Machine-learning estimates, not calculations

At the ML-predicted r2SCAN+rVV10 level, monoclinic ZrTe3(001) covered by orthorhombic Hf3AlN(001) shows an ideal work of separation (W_sep) of 1.78 J/m².

According to ML-predicted r2SCAN+rVV10, rhombohedral ZnSnF6(11-20) covered by cubic ScPd3(111) (remark: this method failed a lab check: work of separation) has an ideal work of separation (W_sep) of 1.21 J/m².

According to ML-predicted r2SCAN+rVV10, tetragonal CsAgO(100) covered by orthorhombic Ag3Sn(100) (remark: this method failed a lab check: work of separation) has an ideal work of separation (W_sep) of 0.59 J/m².

At the ML-predicted r2SCAN+rVV10 level, cubic CuS2(100) covered by tetragonal FePt(001) shows an ideal work of separation (W_sep) of 2.89 J/m².

At the ML-predicted r2SCAN+rVV10 level, orthorhombic MgB4(101) covered by cubic PbTe(100) shows an ideal work of separation (W_sep) of 1.4 J/m².

According to ML-predicted r2SCAN+rVV10, R-3c Al6Ge5(10-11) on Pnma LaInO3(110) has an ideal work of separation (W_sep) of 1.82 J/m².

At the ML-predicted r2SCAN+rVV10 level, orthorhombic CaH2(011) covered by monoclinic HfTe3(001) (remark: this method failed a lab check: work of separation) shows an ideal work of separation (W_sep) of 0.47 J/m².

According to ML-predicted r2SCAN+rVV10, hexagonal Tc(10-11) covered by orthorhombic ScSi(111) has an ideal work of separation (W_sep) of 4.57 J/m².

At the ML-predicted r2SCAN+rVV10 level, trigonal Ta2N(11-2-1) covered by cubic Ni3Ge(100) shows an ideal work of separation (W_sep) of 4.93 J/m².

At the ML-predicted r2SCAN+rVV10 level, hexagonal WN(10-10) covered by cubic Cu(100) shows an ideal work of separation (W_sep) of 2.2 J/m².

At the ML-predicted r2SCAN+rVV10 level, cubic CoSi2(110) covered by cubic TiW(110) [bcc (110)] shows an ideal work of separation (W_sep) of 4.81 J/m².

According to ML-predicted r2SCAN+rVV10, SiO2(001) (P4_12_12) covered by cubic Mo(100) (remark: this method failed a lab check: work of separation) has an ideal work of separation (W_sep) of 2.47 J/m².

According to ML-predicted r2SCAN+rVV10, Fd-3m YNi2(100) on R3m Sb2TeSe2(0001) (remark: this method failed a lab check: work of separation) has an ideal work of separation (W_sep) of 2.28 J/m².

At the ML-predicted r2SCAN+rVV10 level, tetragonal Ni3P(110) covered by cubic PtAl(110) shows an ideal work of separation (W_sep) of 2.72 J/m².

At the ML-predicted r2SCAN+rVV10 level, cubic Au(100) covered by cubic YPt2(110) shows an ideal work of separation (W_sep) of 2.8 J/m².

At the ML-predicted r2SCAN+rVV10 level, tetragonal Ba2SnO4(001) covered by rhombohedral AgScO2(01-12) shows an ideal work of separation (W_sep) of 0.7 J/m².

At the ML-predicted r2SCAN+rVV10 level, tetragonal Ir3Si(101) covered by rhombohedral LiPb(11-20) shows an ideal work of separation (W_sep) of 2.53 J/m².

According to ML-predicted r2SCAN+rVV10, cubic CoSi(100) covered by cubic Ti3InN(110) has an ideal work of separation (W_sep) of 4.1 J/m².

According to ML-predicted r2SCAN+rVV10, cubic Al(111) covered by cubic YB12(110) has an ideal work of separation (W_sep) of 2.57 J/m².

According to ML-predicted r2SCAN+rVV10, cubic ScSb(100) covered by rhombohedral Ni3S2(10-11) has an ideal work of separation (W_sep) of 1.66 J/m².

According to ML-predicted r2SCAN+rVV10, tetragonal CsN3(110) covered by tetragonal NbAs(103) (remark: this method failed a lab check: work of separation) has an ideal work of separation (W_sep) of 0.19 J/m².

According to ML-predicted r2SCAN+rVV10, hexagonal WC(11-20) covered by tetragonal TiAl3(001) has an ideal work of separation (W_sep) of 4.48 J/m².

At the ML-predicted r2SCAN+rVV10 level, orthorhombic TiSi(110) covered by trigonal TiSe2(0001) shows an ideal work of separation (W_sep) of 0.88 J/m².

According to ML-predicted r2SCAN+rVV10, rhombohedral CaPtF6(01-12) covered by cubic Ni3Si(111) (remark: this method failed a lab check: work of separation) has an ideal work of separation (W_sep) of 0.84 J/m².

At the ML-predicted r2SCAN+rVV10 level, cubic Th(111) covered by cubic VN(100) shows an ideal work of separation (W_sep) of 2.47 J/m².

At the ML-predicted r2SCAN+rVV10 level, P63mc MoN(10-10) on P6/mmm YbSi2(11-21) shows an ideal work of separation (W_sep) of 2.63 J/m².

According to ML-predicted r2SCAN+rVV10, Im-3m W(110) on Imma BaPbO3(001) (remark: this method failed a lab check: work of separation) has an ideal work of separation (W_sep) of 4.19 J/m².

According to ML-predicted r2SCAN+rVV10, rhombohedral Fe2O3(0001) covered by cubic ScS(100) (remark: this method failed a lab check: work of separation) has an ideal work of separation (W_sep) of 1.86 J/m².

According to ML-predicted r2SCAN+rVV10, tetragonal CuAlTe2(110) covered by tetragonal W5Si3(110) (remark: this method failed a lab check: work of separation) has an ideal work of separation (W_sep) of 2.14 J/m².

According to ML-predicted r2SCAN+rVV10, cubic Al(111) covered by tetragonal VNi3(112) has an ideal work of separation (W_sep) of 3.99 J/m².

At the ML-predicted r2SCAN+rVV10 level, cubic ScPt(110) covered by hexagonal Tl(10-10) shows an ideal work of separation (W_sep) of 1.4 J/m².

According to ML-predicted r2SCAN+rVV10, cubic MgO(100) covered by cubic TbMg(100) (remark: this method failed a lab check: work of separation) has an ideal work of separation (W_sep) of 1.02 J/m².